Surrogate-model predictions

| formula | system | method | migration barrier [eV] |
|---|---|---|---|
| MgO | -2 state of Sr on Mg moving with a neighbouring V_Mg, rock-salt | surrogate r2SCAN | 2.47 |